Estimates for ideal, clean interfaces

P4/nmm AgLaOS(001) on Cmce LaOS(201) by estimated r²SCAN+rVV10 -> work of separation 1 J/m²
Sr(111) on YF3(001) (β-YF3 structure) by estimated r²SCAN+rVV10 (remark: this method failed a lab check: a work of adhesion's change between two substrates) -> work of separation 0.9 J/m²